Estimated by a model fitted to DFT

[ML-predicted r²SCAN+rVV10] cubic Nb₃Pt (111) on a hexagonal BN (0001) substrate (remark: this method failed a lab check: work of separation): work of separation = 0.75 J/m²
[ML-predicted r²SCAN+rVV10] cubic TiRu (110) on a hexagonal PdTe (0001) substrate: work of separation = 3.26 J/m²
[ML-predicted r²SCAN+rVV10] orthorhombic Nb₂C (100) on a hexagonal LaBr₃ (101̄0) substrate (remark: this method failed a lab check: work of separation): work of separation = 0.92 J/m²
[ML-predicted r²SCAN+rVV10] NaCl-type HoAs (100) on an orthorhombic Pb₂OClF (010) substrate (remark: this method failed a lab check: work of separation): work of separation = 0.55 J/m²